Surrogate-model predictions

Pm-3m ScPt3(100) on Im-3m Nb(111)
functional: ML-predicted r²SCAN+rVV10
work of interfacial separation: 4.62 J/m2

P63mc CdS(0001)A on P-3m1 CaMg2Sb2(0001)
functional: ML-predicted r²SCAN+rVV10
work of interfacial separation: 0.81 J/m2

layered hexagonal MgMoN₂(0001)/columbite-type calcium metaniobate (100)
functional: ML-predicted r²SCAN+rVV10
work of interfacial separation: 3.16 J/m2

antiferroelectric lead zirconate (001)/tetragonal lead chlorofluoride (001)
functional: ML-predicted r²SCAN+rVV10
work of interfacial separation: 1.01 J/m2

Pm-3m RbCaF3(110) on Immm RbO(011)
functional: ML-predicted r²SCAN+rVV10
work of interfacial separation: 0.24 J/m2

orthorhombic cobalt digermanide (110)/tetragonal xenon difluoride (101)
functional: ML-predicted r²SCAN+rVV10
remark: this method failed a lab check: work of separation
work of interfacial separation: 2.28 J/m2

cubic zinc telluride (110)/cubic SrN₂O₆(110)
functional: ML-predicted r²SCAN+rVV10
work of interfacial separation: 0.25 J/m2

P-3m1 CaZn2P2(0001) on Pm-3m CsPbF3(100)
functional: ML-predicted r²SCAN+rVV10
work of interfacial separation: 0.51 J/m2

cubic NiMnSb(110)/orthorhombic FeAl₃Si₂(001)
functional: ML-predicted r²SCAN+rVV10
work of interfacial separation: 2.38 J/m2

orthorhombic AuSn₄(010)/hexagonal molybdenum monocarbide (101̄0)
functional: ML-predicted r²SCAN+rVV10
work of interfacial separation: 2.02 J/m2

FeB-type titanium monoboride (001)/face-centered cubic gold(100)
functional: ML-predicted r²SCAN+rVV10
work of interfacial separation: 3.5 J/m2

rhombohedral Ba₂NF(101̄4)/tetragonal barium titanate (100)
functional: ML-predicted r²SCAN+rVV10
work of interfacial separation: 3.12 J/m2